Task: estimate the ML-r2SCAN+rVV10 result for CuGa5Se8 (C2).
Answer: hole effective mass 0.94 m_e

Task: estimate the ML-r2SCAN+rVV10 result for Fe(110) on LiTaO3(11−20) (lithium niobate structure) (remark: this method failed a lab check).
Answer: work of separation 1.90 J/m^2

Q: What does ML-DFT-r2SCAN give for LiCsO (P21/c)?
A: The total (electronic + ionic) dielectric constant is 11.1.

Task: estimate the ML-RPBE result for a (01-15)-oriented surface of SnY3Te4 (R-3m).
Answer: ΔE_ads(OOH) at the RPBE level 2.18 eV